Machine-learning estimates for possibly hypothetical materials (not first-principles results).

formula  symmetry  case  method  remark  result
Cs2HgSnSe4  P2/c  (100) surface, from the bulk band edges  ML-DFT-HSE06  -  ionisation energy 5.41 eV
BaGa2Ca  Pmmn  -  ML-DFT (LDA)  -  compression modulus 32.4 GPa
Pb2NBr  R-3m  -  ML-DFT-r2SCAN  -  compression modulus 49.9 GPa
Cr  Im-3m, no. 229  isolated Bi solute atom  ML-DFT-r2SCAN  -  E_sol relative to the pure solute element 2.97 eV
C6H2Cl3OTl  C2/c, no. 15  point defect Y_{Tl}, at the chemical potential limit most favorable to the defect  ML-r2SCAN with HSE06 band edges  further charges may be stable  defect formation energy E^f for a mid-gap Fermi level 3.55 eV
(0001)-oriented AsC2Nb3 surface  P63/mmc, no. 194  -  ML-DFT-r2SCAN  -  work function φ 5.33 eV
In9Nd11Ni4  Cmmm, no. 65  -  ML-DFT-r2SCAN  -  modulus of rigidity 31.3 GPa
SrTa2O6(100) grown on hexagonal GaN(10-10)  -  -  ML-r2SCAN+rVV10  this method failed a lab check  W_sep 1.39 J m⁻²
Ge7Mn8NbO8  R3m, no. 160  -  ML-r2SCAN+D4  -  predicted energy gap 0.00 eV
(10-1)-oriented As3FeO11 surface  C2/c, no. 15  from the bulk band edges  ML-DFT-HSE06  -  ionisation energy 10.42 eV
Li4Co2Si3O10  C2/c  (001) surface  ML-r2SCAN+U+rVV10  -  surface energy γ 0.96 J m⁻²
La2NiIr2  Immm  -  ML-DFT-r2SCAN  -  formation enthalpy -0.60 eV per atom
NdO6Rb3Sb2  P-3m1, no. 164  -  ML-DFT-r2SCAN  without LO-TO splitting  maximum zone-center phonon frequency (no LO-TO splitting) 758 cm⁻¹
(100)-oriented GeIr3Mg7O20Sb2 surface  Cmmm, no. 65  -  ML-DFT-r2SCAN  -  surface energy γ 1.27 J m⁻²
a-AgSe (atomic ratio Ag:Se = 4:96)  -  -  ML-r2SCAN with HSE06's shift  a learned potential made the glass; this method failed a lab check  predicted Tauc-plot optical bandgap 1.18 eV
V3Rh on 6H-SiC(000-1)  -  -  ML-DFT-r2SCAN  -  interfacial energy 1.76 J m⁻²